Surrogate-model predictions

Ir(001) on a LaGaO3(010) (orthorhombic perovskite type) substrate was studied in estimated r2SCAN+rVV10 (remark: this method failed a lab check: a work of adhesion's change between two substrates), where its work of separation equals 2.26 J/m².